{"compound": "Ru", "space_group": "P63/mmc", "system": "dilute Pt solute", "method": "ML-r2SCAN", "heat of solution from its element [eV]": 0.10}
{"compound": "tetragonal GaPd2Lu5", "space_group": "P4/ncc, tetragonal", "method": "ML-r2SCAN", "predicted band gap [eV]": 0.00}